According to ML-r2SCAN with HSE06 band edges, diamond(100) contacted by NbSn₂ (remark: this method failed a lab check) has an electron barrier of 4.13 eV. According to ML-r2SCAN+rVV10 with HSE06 band edges, In(101)/KCl(001) has an electron barrier of 2.68 eV. According to ML-HSE06 hybrid DFT, RbSnF5 [P4/mmm] has a predicted band gap of 6.86 eV. At the ML-r2SCAN meta-GGA level, Ca2Cd3Ge4Au3 [Fmmm] shows a formation energy of -0.34 eV per atom.